## B2Ga3S9Se6V60 [I4mm]
ML-DFT (r2SCAN) results
imaginary part of the dielectric function at 633 nm: 27.8

## Ag6In2Zn3 [C2/m]
ML-DFT (r2SCAN) results
imaginary part of the dielectric function at 633 nm: 18.7

## Ag4In3Zn2 [C2/m]
ML-DFT (r2SCAN) results
imaginary part of the dielectric function at 633 nm: 19.0

## ErGaPt [P63/mmc]
ML-DFT (r2SCAN) results
imaginary part of the dielectric function at 633 nm: 10.9

## Ca3Si2Zn [P21/m]
ML-DFT (r2SCAN) results
imaginary part of the dielectric function at 633 nm: 17.8

## Ga3Pd2Sr2 [C2/m]
ML-DFT (r2SCAN) results
imaginary part of the dielectric function at 633 nm: 14.0

## Mg3Cu4Zn4 [Immm]
ML-DFT (r2SCAN) results
imaginary part of the dielectric function at 633 nm: 14.1

## CGa2Li6N [Fm-3m]
ML-DFT (r2SCAN) results
imaginary part of the dielectric function at 633 nm: 5.7

## Er2Ni2Ru [P4/mbm]
ML-DFT (r2SCAN) results
imaginary part of the dielectric function at 633 nm: 25.4

## BaPd3Ga [Imma]
ML-DFT (r2SCAN) results
imaginary part of the dielectric function at 633 nm: 19.1

## In3RhSnY [P21/c]
ML-DFT (r2SCAN) results
imaginary part of the dielectric function at 633 nm: 26.9

## Mg6Zn4Ni20C5N5 [I4/mmm]
ML-DFT (r2SCAN) results
imaginary part of the dielectric function at 633 nm: 13.9

## Fe2WY [P4/mmm]
ML-DFT (r2SCAN) results
imaginary part of the dielectric function at 633 nm: 25.3

## IrScSn [P63/mmc]
ML-DFT (r2SCAN) results
imaginary part of the dielectric function at 633 nm: 15.4

## La2ScTi4Zn3 [P-4m2]
ML-DFT (r2SCAN) results
imaginary part of the dielectric function at 633 nm: 23.0

## Al2Co4Fe6Rh5Si [C2/m]
ML-DFT (r2SCAN) results
imaginary part of the dielectric function at 633 nm: 25.8

## AuPd2Sc4Zn [R-3m]
ML-DFT (r2SCAN) results
imaginary part of the dielectric function at 633 nm: 6.3

## AsGeY2 [Cmcm]
ML-DFT (r2SCAN) results
imaginary part of the dielectric function at 633 nm: 10.5

## Fe3GeMo2 [P42/nbc]
ML-DFT (r2SCAN) results
imaginary part of the dielectric function at 633 nm: 28.2

## Ag10Ca9Cu9Rh8 [I4/mmm]
ML-DFT (r2SCAN) results
imaginary part of the dielectric function at 633 nm: 15.8

## BCa5Ge4LiRe4 [P4/mcc]
ML-DFT (r2SCAN) results
imaginary part of the dielectric function at 633 nm: 15.2

## Mn2Pt5Rh4W8 [C2/m]
ML-DFT (r2SCAN) results
imaginary part of the dielectric function at 633 nm: 33.7

## Ga2Nb4Pd4Sc [C2]
ML-DFT (r2SCAN) results
imaginary part of the dielectric function at 633 nm: 25.8

## CaInPt4Sn2 [P-6m2]
ML-DFT (r2SCAN) results
imaginary part of the dielectric function at 633 nm: 12.0

## IrPtSr6 [C2/m]
ML-r2SCAN+rVV10 results
imaginary part of the dielectric function at 633 nm: 9.6

## Mn2PtZr6 [Immm]
ML-DFT (r2SCAN) results
imaginary part of the dielectric function at 633 nm: 24.4

## AuC2CoLu2Y3 [P4/mmm]
ML-DFT (r2SCAN) results
imaginary part of the dielectric function at 633 nm: 14.2

## Na6Si2Sr [P4/mmm]
ML-DFT (r2SCAN) results
imaginary part of the dielectric function at 633 nm: 13.3

## Bi4Ca3 [Cmcm]
ML-r2SCAN+rVV10 results
imaginary part of the dielectric function at 633 nm: 21.4

## Ba2Ge4La2Sc2Zn [R3m]
ML-DFT (r2SCAN) results
imaginary part of the dielectric function at 633 nm: 17.0

## Au5Rh3 [P4/mmm]
ML-DFT (r2SCAN) results
imaginary part of the dielectric function at 633 nm: 19.8

## Y2CoMn6 [P-3m1]
ML-DFT (r2SCAN) results
imaginary part of the dielectric function at 633 nm: 18.8